## triclinic UMnMg2O6 (P1)
ML-r2SCAN+U results
mh: 4.0 m_0

## rhombohedral GdHIF (R-3m)
ML-r2SCAN+rVV10 results
mh: 1.41 m_0

## Cs2WSCl5 (I4mm)
ML-r2SCAN+U+rVV10 results
mh: 7.1 m_0

## monoclinic CaTeO4 (P2/c)
ML-DFT-r2SCAN results
mh: 3.7 m_0

## orthorhombic SrHPO3·2H2O (P2_12_12_1)
ML-DFT-r2SCAN results
mh: 11.4 m_0

## triclinic Bi2Pb4Te7 (P-1)
ML-DFT-r2SCAN results
mh: 0.34 m_0

## triclinic AgInMn2Na2Te5 (P-1)
ML-r2SCAN+rVV10 results
mh: 1.20 m_0

## monoclinic GaSO3Br (P2_1/m)
ML-DFT-r2SCAN results
mh: 2.63 m_0

## tetragonal ScSi3N5 (P-4n2)
ML-HSE06 with spin-orbit coupling where it matters, averaged at 300 K, over all directions results
HSE06 mean hole effective mass mh*: 2.14 m_0

## monoclinic TaLaSr2Se6 (P2_1/c)
ML-DFT-r2SCAN results
mh: 1.10 m_0

## triclinic AlFe5H2W2O14 (P1)
ML-DFT-r2SCAN results
mh: 14.1 m_0

## trigonal Zn2SrAs2 (P-3m1)
ML-DFT-r2SCAN results
mh: 0.34 m_0

## monoclinic C4H8CuN2O6 (P2_1/c)
ML-r2SCAN+rVV10 results
mh: 17.2 m_0

## trigonal La2Ba2O5 (P-3m1)
ML-r2SCAN+rVV10 results
mh: 2.19 m_0

## Tl2Rh2NpS6 (C2/m)
ML-DFT-r2SCAN results
mh: 2.41 m_0

## monoclinic NbLuO4 (C2/c)
ML-DFT-r2SCAN results
mh: 2.20 m_0

## triclinic OsCuAc2O8 (P-1)
ML-DFT-r2SCAN results
mh: 4.0 m_0

## Na3PdRh3O8 (P21)
ML-DFT-r2SCAN results
mh: 7.6 m_0

## orthorhombic TlLi2P9Se18 (C222_1)
ML-r2SCAN+rVV10 results
mh: 2.47 m_0

## monoclinic OsOF4 (P2_1/c)
ML-r2SCAN+rVV10 results
mh: 14.8 m_0

## triclinic V3OF11 (P-1)
ML-r2SCAN+U+rVV10 results
mh: 16.7 m_0

## orthorhombic ScCuPbSe2S (Cmcm)
ML-DFT-r2SCAN results
mh: 0.89 m_0

## trigonal HfRb2Ge2CO7 (P-3m1)
ML-DFT-r2SCAN results
mh: 2.56 m_0

## Tl2SnCl5F (I4mm)
ML-r2SCAN+rVV10 results
mh: 1.28 m_0

## trigonal TiHf2Pu3S12 (P-3m1)
ML-r2SCAN+rVV10 results
mh: 1.22 m_0

## Rb2AsF5 (Cmcm)
ML-DFT-r2SCAN results
mh: 13.8 m_0

## monoclinic SrCa2Cl6 (C2/m)
ML-r2SCAN+rVV10 results
mh: 2.29 m_0

## hexagonal Nb2Cs3Br9 (P6_3/mmc)
ML-r2SCAN+rVV10 results
mh: 4.8 m_0

## trigonal Mg2KRb3H8 (P-3m1)
ML-DFT-r2SCAN results
mh: 2.38 m_0

## trigonal UCaO4 (P31c)
ML-DFT-r2SCAN results
mh: 2.35 m_0

## rhombohedral ScPbS3 (R-3)
ML-r2SCAN+rVV10 results
mh: 0.88 m_0

## rhombohedral BaCa2P2O8 (R-3)
ML-DFT-r2SCAN results
mh: 6.1 m_0